Surrogate-model predictions

- GaP (110) deposited on AgI (100): ML-r²SCAN+rVV10 work of separation 0.4 J/m²